Gd2N2O4SiTh(530) slab in Cmc21 by ML-r²SCAN => surface energy γ 1.3 J/m^2